compound; space group; functional; result
RbCdZn2B2O6F; P-31c; ML-r2SCAN; vibrational free energy (100 K) 76.8 meV/atom
Ti-ended Mn5Si3-structured pentatitanium trisilicide (0001)–copper(111) interface; -; ML-r2SCAN+rVV10; spacing 1.46 Å
In2TiMg2BaO8; I41/a; ML-r2SCAN; Debye temperature 474 K
SnNiTe3; I4/mcm; ML-r2SCAN shifted to the HSE06 gap; refractive index at 589 nm (along c) 4.45